Estimated by a model fitted to DFT

We ran ML-predicted HSE06 on a complex of Au on the C site and P at a C site in 4H-SiC in P63mc and found that its binding energy (positive if they attract) (Au_C(+1) + P_C(+1) → Au_C–P_C(+2)) is -0.21 eV.
We ran ML-estimated HSE06 on Mn at a site normally held by Hf next to one C atom in place of a host Hf atom in monoclinic HfO2 and found that its reaction energy gain for C_Hf(-1) + Mn_Hf(-2) → C_Hf–Mn_Hf(-3) is 0.48 eV.
When Ge on Al's site next to interstitial Co in θ-Al2O3 is calculated with surrogate HSE06, the binding energy of the -1 complex is 0.81 eV.